| Crystal | Symmetry | Case | Method | Remark | Result |
|---|---|---|---|---|---|
| Ti<sub>3</sub>V<sub>2</sub>C<sub>4</sub> | P-3m1, no. 164 | - | ML-r²SCAN | - | modulus of rigidity 156 GPa |
| LaNiAs<sub>4</sub>Pd | Immm, no. 71 | - | ML-GGA-PBEsol | - | estimated E<sub>gap</sub> 0.00 eV |
| amorphous SiO2/HfO2 with an oxide layer of 75% Th and 25% V | - | - | ML-r²SCAN | a learned potential made the glass; this method failed a lab check; the HfO2 is largely crystalline | V<sub>th</sub> shift -0.324 V |
| SrCu<sub>2</sub>O<sub>2</sub> | I4<sub>1</sub>/amd, no. 141 | hydrogen interstitial | ML-DD-RSH-CAM | further charges may be stable | (+1/0) thermodynamic transition level above the valence band edge 2.42 eV |